Estimates for ideal, clean interfaces

Calculations on Cd(0001) in contact with NaCl(110) with surrogate r2SCAN+rVV10 (remark: this method failed a lab check: a work of adhesion's change between two substrates) yield a work of separation of 0.3 J/m2.
With surrogate r2SCAN+rVV10, we obtain for Fm-3m Ir(100) on P-3m1 Pr2O2S(01-11) (remark: this method failed a lab check: work of separation) a work of separation of 2 J/m2.
With surrogate r2SCAN+rVV10, we obtain for antifluorite Rh₂P(111)/orthorhombic Hf₃AlN(001) a work of separation of 3.5 J/m2.
With surrogate r2SCAN+rVV10, we obtain for rutile CoF₂(110)/rhombohedral CuInO₂(011̄2) a work of separation of 0.8 J/m2.
With surrogate r2SCAN+rVV10, we obtain for body-centered tetragonal In(001)/tetragonal Ti₄O₅(100) a work of separation of 1.5 J/m2.
With surrogate r2SCAN+rVV10, we obtain for P6/mmm YCu5(0001) on P63/mmc Ho(0001) a work of separation of 3.3 J/m2.
Calculations on Pm-3m PrMg(100) on F-43m BeSe(110) with surrogate r2SCAN+rVV10 (remark: this method failed a lab check: work of separation) yield a work of separation of 1.1 J/m2.
Calculations on Fm-3m LaMg3(110) on Fd-3m La2Hf2O7(110) with surrogate r2SCAN+rVV10 (remark: this method failed a lab check: work of separation) yield a work of separation of 0.9 J/m2.
With surrogate r2SCAN+rVV10, we obtain for orthorhombic AgCu₂PS₄(010)/trigonal MgI₂(011̄1) a work of separation of 0.3 J/m2.
Calculations on P63/mmc Ti3Al(10-10) on Fm-3m Pd(111) with surrogate r2SCAN+rVV10 yield a work of separation of 5.4 J/m2.
Calculations on tetragonal FePt(001)/cubic BP(110) with surrogate r2SCAN+rVV10 (remark: this method failed a lab check: work of separation) yield a work of separation of 4.3 J/m2.
With surrogate r2SCAN+rVV10, we obtain for Pnna BiTaO4(010) on R-3m RbHoS2(10-14) a work of separation of 0.5 J/m2.
Calculations on cubic RhSi(110)/rhombohedral CuRhO₂(101̄4) with surrogate r2SCAN+rVV10 (remark: this method failed a lab check: work of separation) yield a work of separation of 2.6 J/m2.
With surrogate r2SCAN+rVV10, we obtain for Tl(0001) in contact with rutile-type TiO₂(110) (remark: this method failed a lab check: a work of adhesion's change between two substrates) a work of separation of 0.8 J/m2.
Calculations on orthorhombic Cu₃Ge(001)/4H-CdBr₂(0001) [4H polytype] with surrogate r2SCAN+rVV10 (remark: this method failed a lab check: work of separation) yield a work of separation of 0.3 J/m2.
With surrogate r2SCAN+rVV10, we obtain for cubic TiW(100) [bcc (100)]/rhombohedral B(011̄2) (remark: this method failed a lab check: work of separation) a work of separation of 4.8 J/m2.
With surrogate r2SCAN+rVV10, we obtain for Nb(110) in contact with Al₂SiO₅(001) (remark: this method failed a lab check: a work of adhesion's change between two substrates) a work of separation of 1.6 J/m2.
Calculations on orthorhombic Ta₃S₂(010)/hexagonal NiAs(101̄1) with surrogate r2SCAN+rVV10 yield a work of separation of 0.9 J/m2.
With surrogate r2SCAN+rVV10, we obtain for cubic La₂Hf₂O₇(110)/monoclinic PbTi₃O₇(100) a work of separation of 1.4 J/m2.
Calculations on tetragonal NiF₂(100)/layered antiperovskite Na₄OI₂(001) with surrogate r2SCAN+rVV10 yield a work of separation of 0.5 J/m2.
With surrogate r2SCAN+rVV10, we obtain for α-MoB(001)/cubic KCl(110) (remark: this method failed a lab check: work of separation) a work of separation of 0.5 J/m2.
With surrogate r2SCAN+rVV10, we obtain for P4/mmm MnIr(110) on P63/mmc YSF(0001) (remark: this method failed a lab check: work of separation) a work of separation of 1.1 J/m2.
Calculations on orthorhombic PdGe(011)/cubic LaZn(100) with surrogate r2SCAN+rVV10 yield a work of separation of 2.8 J/m2.
Calculations on cubic ScS(100)/CsCl-type NdZn(100) with surrogate r2SCAN+rVV10 yield a work of separation of 1.7 J/m2.
Calculations on fcc Au(100)/cubic BaSnO₃(110) with surrogate r2SCAN+rVV10 (remark: this method failed a lab check: work of separation) yield a work of separation of 1.1 J/m2.
Calculations on P63/mmc Zr(10-11) on P63/mmc Ti2AlC(0001) with surrogate r2SCAN+rVV10 yield a work of separation of 3.8 J/m2.
Calculations on hexagonal InGaO₃(112̄0)/tetragonal BaZrN₂(001) with surrogate r2SCAN+rVV10 yield a work of separation of 2 J/m2.
Calculations on Im-3m Na(110) on Pnma SrGd2O4(001) with surrogate r2SCAN+rVV10 (remark: this method failed a lab check: work of separation) yield a work of separation of 0.9 J/m2.
With surrogate r2SCAN+rVV10, we obtain for Rh(001) in contact with corundum-type In₂O₃(112̄0) (remark: this method failed a lab check: a work of adhesion's change between two substrates) a work of separation of 2 J/m2.
Calculations on cubic ScPdSb(100)/cubic CsBr(100) with surrogate r2SCAN+rVV10 yield a work of separation of 0.7 J/m2.
With surrogate r2SCAN+rVV10, we obtain for Fd-3m C(100) on Pnma SrSnO3(010) a work of separation of 3.7 J/m2.
Calculations on P-421c Pd4S(110) on Fm-3m Ir(100) with surrogate r2SCAN+rVV10 yield a work of separation of 4.6 J/m2.